| Compound | Functional | Density (d) [g/cm^3] |
|---|---|---|
| amorphous Si58Sc33Mg9 oxide | an ML model of a learned potential | 2.74 |
| non-crystalline Te-O-Si-Ge (34 at.% O, 14 at.% Si and 12 at.% Ge, balance Te) | an ML model of a learned potential | 4.20 |
| amorphous Se91La9 oxide | an ML model of a learned potential | 3.89 |
| non-crystalline Te-As-Se-Ge-Sb (20 at.% As, 20 at.% Se, 16 at.% Ge and 15 at.% Sb, balance Te) | an ML model of a learned potential | 5.12 |
| non-crystalline magnesium silicon scandium oxide (Si/(Mg+Si+Sc) = 0.29, Sc/(Mg+Si+Sc) = 0.12) | an ML model of a learned potential | 2.94 |
| non-crystalline silicon strontium scandium aluminum oxide (Sr/(Si+Sr+Sc+Al) = 0.32, Sc/(Si+Sr+Sc+Al) = 0.12, Al/(Si+Sr+Sc+Al) = 0.08) | an ML model of a learned potential | 3.29 |
| non-crystalline SiTaYON (27.7 at.% Si, 6.6 at.% Ta, 2.2 at.% Y, 40.7 at.% O and 22.9 at.% N) | an ML model of a learned potential | 3.85 |
| non-crystalline silicon strontium yttrium oxide (Sr/(Si+Sr+Y) = 0.41, Y/(Si+Sr+Y) = 0.08) | an ML model of a learned potential | 3.56 |
| non-crystalline Se-Si-S-Ga (21 at.% Si, 20 at.% S and 15 at.% Ga, balance Se) | an ML model of a learned potential | 3.27 |
| non-crystalline SiSrTaON (17.8 at.% Si, 13 at.% Sr, 8.7 at.% Ta, 41.2 at.% O and 19.4 at.% N) | an ML model of a learned potential | 4.65 |
| non-crystalline Se-Sb-Si (13 at.% Sb and 6 at.% Si, balance Se) | an ML model of a learned potential | 4.34 |
| non-crystalline SiMgON (30.7 at.% Si, 7.2 at.% Mg, 49.1 at.% O and 13 at.% N) | an ML model of a learned potential | 2.54 |
| non-crystalline Se-S-Si (21 at.% S and 4 at.% Si, balance Se) | an ML model of a learned potential | 3.54 |
| non-crystalline magnesium tantalum aluminum silicon oxide (Ta/(Mg+Ta+Al+Si) = 0.22, Al/(Mg+Ta+Al+Si) = 0.19, Si/(Mg+Ta+Al+Si) = 0.04) | an ML model of a learned potential | 4.62 |
| non-crystalline S-Ge-Se (24 at.% Ge and 7 at.% Se, balance S) | an ML model of a learned potential | 2.41 |
| non-crystalline aluminum magnesium silicon oxide (Al0.85Mg0.11Si0.04O1.465) | an ML model of a learned potential | 2.89 |
| non-crystalline silicon titanium oxide (Si0.58Ti0.42O2) | an ML model of a learned potential | 2.77 |
| non-crystalline SiScTiON (20.7 at.% Si, 9.3 at.% Sc, 5.7 at.% Ti, 59.9 at.% O and 4.5 at.% N) | an ML model of a learned potential | 2.82 |
| amorphous Ge62As16S22 | an ML model of a learned potential | 4.39 |
| amorphous As56Al27Ta17 oxide | an ML model of a learned potential | 4.00 |
| amorphous Se78Ta22 oxynitride with 10% N | an ML model of a learned potential | 4.51 |
| amorphous As12Ge5Se83 | an ML model of a learned potential | 4.10 |
| non-crystalline S-Ge-Ga (34 at.% Ge and 18 at.% Ga, balance S) | an ML model of a learned potential | 3.65 |
| non-crystalline Se-Te-Ga (40 at.% Te and 17 at.% Ga, balance Se) | an ML model of a learned potential | 5.04 |
| non-crystalline Si-S-Ge-Sb (28 at.% S, 25 at.% Ge and 9 at.% Sb, balance Si) | an ML model of a learned potential | 3.45 |
| non-crystalline Se-Ge-As-Te-Ga (18 at.% Ge, 14 at.% As, 12 at.% Te and 10 at.% Ga, balance Se) | an ML model of a learned potential | 4.58 |
| non-crystalline silicon tantalum oxide (Ta/(Si+Ta) = 0.43) | an ML model of a learned potential | 4.20 |
| non-crystalline S-Ge-Ga (28 at.% Ge and 11 at.% Ga, balance S) | an ML model of a learned potential | 3.11 |
| non-crystalline Se-Ga-Ge-As (21 at.% Ga, 14 at.% Ge and 5 at.% As, balance Se) | an ML model of a learned potential | 4.43 |
| amorphous Sb34Se15Ga15S36 | an ML model of a learned potential | 4.61 |
| amorphous Si81Y8Ti8La3 oxide | an ML model of a learned potential | 2.54 |
| amorphous Mg38As34Y28 oxide | an ML model of a learned potential | 4.15 |